Surrogate-model predictions

film of VNi₃(112) on BP(110)
functional: ML-predicted r2SCAN+rVV10
remark: this method failed a lab check: work of separation
work of separation per unit area: 3.6 J/m²

film of TiSe(101̄0) on LaOF(100)
functional: ML-predicted r2SCAN+rVV10
remark: this method failed a lab check: work of separation
work of separation per unit area: 0.36 J/m²